Machine-learning estimates, not calculations

According to ML-predicted r2SCAN+rVV10, I4/mmm TiH2(101) on top of P6/mmm MgB2(10-11) has an interface separation energy of 2.27 J/m². According to ML-predicted r2SCAN+rVV10, Pm-3m MgPd(111) on top of I4/m Hf5Te4(100) has an interface separation energy of 1.67 J/m². According to ML-predicted r2SCAN+rVV10, P4/nmm TaMoN(001) on F-43m DyNiSb(100) (remark: this method failed a lab check: work of separation) has an interface separation energy of 1.97 J/m². According to ML-predicted r2SCAN+rVV10, P63/mmc Nb2GaC(10-10) on Pnnm Pd2B(110) has an interface separation energy of 2.8 J/m².